Every entry in this file is a machine-learned estimate of what the listed functional would return, not a calculated or measured result. Some random noise has been added.

Result for interstitial Ru at the V2B3/Si(001) interface (remark: an idealized interface), surrogate r2SCAN level, bulk-to-interface segregation energy: -3.4 eV.
At the surrogate r2SCAN level, the interfacial dopant segregation energy for Cl at an interstitial site sitting between the amorphous Al2O3 film and the Si3Ge(001) surface (remark: an idealized interface; a learned potential made the glass) is -2.9 eV.
Note on one Pd atom in an interstitial position at the interface between Hf5Si3 and Ge(001) (remark: an idealized interface): segregation energy (dopant energy at the best interface site minus that inside the semiconductor) with surrogate r2SCAN is -1.96 eV.
Result for the VN (rock salt)/Si(110) interface with one Ta atom in an interstitial position (remark: an idealized interface), surrogate r2SCAN level, minimum segregation energy (interface minus semiconductor interior, at the most favourable site): about -2.1 eV.
Our surrogate r2SCAN estimate of the interfacial dopant segregation energy for interstitial Mo at the boundary between Si(001) and a film of NbNi3 (remark: an idealized interface) is -1.7 eV.
If surrogate r2SCAN is used for Ga on the Si sublattice at the interface between Ni and Si(001) (remark: an idealized interface), the resulting energy of segregation (dopant at the optimal interface site minus dopant in the semiconductor) is -0.6 eV.
In surrogate r2SCAN, the dopant segregation energy (best interface site relative to the semiconductor interior, negative if the interface is preferred) associated with the Ti_i defect at an interface site in the TaRh3/Si(001) stack (remark: an idealized interface) is -2.2 eV.
Result for Ge on the Si sublattice at the interface between Y5Ge3 (Mn5Si3 type) and Si(111) (remark: an idealized interface), surrogate r2SCAN level, solute segregation energy (energy with the dopant at its preferred interface site less that with it in the semiconductor): -0.1 eV.
Next is interstitial Ag at the amorphous Y0.9Hf0.1O1.55/SiGe3(001) interface (remark: an idealized interface; a learned potential made the glass), where surrogate r2SCAN puts the dopant segregation energy (best interface site relative to the semiconductor interior, negative if the interface is preferred) at -1.7 eV.
For an interface between V3Si and Ge(110) containing Se occupying one Ge site (remark: an idealized interface), surrogate r2SCAN gives the dopant segregation energy as about -2.5 eV.
Entry for the Au interstitial at the interface that Si(001) forms with PtZn (remark: an idealized interface): surrogate r2SCAN segregation energy per atom (most stable interface position minus a position inside the semiconductor) = about -1.7 eV.
According to surrogate r2SCAN, the energy of segregation (dopant at the optimal interface site minus dopant in the semiconductor) for the Cl interstitial at the interface between ScSi and SiGe(001) (remark: an idealized interface) equals -3.1 eV.
Density functional theory with surrogate r2SCAN puts the dopant segregation energy for the Ag interstitial at the buried interface of SrGe-covered Si(110) (remark: an idealized interface) at -2.6 eV.
The short answer is that the surrogate r2SCAN best-site segregation energy for interstitial Ti at the junction of Sc2Pt (relaxed from COD 2106085) and Si(110) (remark: an idealized interface) is -1.4 eV.
